Surrogate-model predictions

Task: estimate the surrogate HSE06 result for the nearest-neighbour pair of the Mn_Zr substitutional defect and one Ag atom in place of a host Zr atom in monoclinic ZrO2.
Answer: binding energy when E_F lies at the conduction band's bottom -0.99 eV

Task: estimate the ML-predicted HSE06 result for P occupying one Si site adjacent to B occupying one Si site in SiGe, ordered as zinc blende (the real alloy is random).
Answer: binding energy with pair and constituents neutral 1.38 eV

Q: What does ML-r2SCAN give for Sr on Ga moving with a neighbouring V_Ga in the -4 charge state in GaN (wurtzite)?
A: The energy barrier for diffusion (excluding formation) is 2.57 eV.

Q: What does ML-HSE06 give for Cd in place of one Si atom paired with F substituting for O in α-quartz SiO2?
A: The charge-conserving binding energy for Cd_Si(-2) + F_O(-1) → Cd_Si–F_O(-3) is -0.51 eV.

Task: estimate the surrogate HSE06 result for one Ta atom in place of a host Hf atom and Lu occupying one Hf site side by side in HfO2 (Pca21) (remark: shallow levels aren't counted).
Answer: transition level above valence band (-1/-2) 5.35 eV

Task: estimate the estimated HSE06 result for a Co atom at an interstitial site paired with a Cr interstitial in diamond cubic Si.
Answer: reaction energy gain for Co_i(0) + Cr_i(0) → Co_i–Cr_i(0) 0.58 eV

Q: What does ML-predicted HSE06 give for substitutional Fe on the Al site directly beside one Mn atom in place of a host Al atom in wurtzite AlN (remark: shallow levels aren't counted)?
A: The transition level above valence band (0/-1) is 2.24 eV.

Task: estimate the ML-HSE06 result for a complex of a single I atom replacing N and the Ti-on-Si substitution at nearest-neighbour separation in orthorhombic Si2N2O.
Answer: binding energy (positive if they attract) (I_N(0) + Ti_Si(-1) → I_N–Ti_Si(-1)) 1.06 eV